Estimated by a model fitted to DFT

We ran surrogate HSE06 on a nearest-neighbor pair of manganese on the hafnium site and substitutional carbon on the oxygen sublattice in Hf0.5Zr0.5O2 in hafnia's polar orthorhombic form, with Hf and Zr in alternate (001) planes (remark: shallow levels aren't counted) and found that its transition level for +4/+2 relative to the VBM is 2.64 eV.
We ran ML-predicted HSE06 on a missing germanium atom next to interstitial copper in germanium (remark: shallow levels aren't counted) and found that its -1/-2 level relative to the VBM is 0.39 eV.
We ran ML-HSE06 on substitutional Ni on the Al site immediately neighbouring P substituting for Al in α-Al2O3 (R-3c) (remark: shallow levels aren't counted) and found that its thermodynamic +1/-1 level above the valence band is 5.14 eV.
We ran estimated HSE06 on a vacancy left by a missing O atom directly beside K at an interstitial site in monoclinic ZrO2 (P21/c) (remark: shallow levels aren't counted) and found that its ε(0/-1) above the valence band maximum is 5.03 eV.